| Formula | Method | Remark | Electron injection barrier [eV] |
|---|---|---|---|
| P21/m MoTe2(001) on P63mc AlN(11-20) | ML-r2SCAN+rVV10 with HSE06 band edges | this method failed a lab check | 3.69 |
| film of fcc Cu (111) on tetragonal Sr₄P₂O (101), lattice match 3 | ML-r2SCAN+rVV10 with HSE06 band edges | this method failed a lab check | 0.67 |